Estimates, from a fitted model

For each compound: ML-estimated elastic constant C13 [GPa]; ML-estimated compression modulus [GPa]; ML-estimated enthalpy of formation [eV/at.]; ML-estimated volume per atom [Å³/atom]; ML-estimated thermal conductivity [W/(m K)]
TmMgFeO4 | 111 160 -2.92 11.6 5.3
Mo5Si2.97Sn0.03 | 140 240 -0.39 14.2 16.4
La5B3 | 19.7 47 -0.25 25 8.6
MgClF | 25.1 50 -3.04 16.2 5.9
Si0.5Ge0.5Sn | 46.5 63 0.00 27 9.3
Rh5GeB2 | 208 240 -0.45 11.9 10.7
Ca2TiO4 | 87 140 -3.43 12.3 3.25
Al0.85Ir0.15N | 127 220 -1.31 10.1 16.5
InAsS4 | 22.3 21 -0.35 25 2.06
Te3Sn | 14.1 27 -0.17 32 3.62
Lu0.64Pr0.36VO4 | 81 130 -3.13 13.7 5.9
MnZrO3 | 110 160 -3.08 12.0 3.90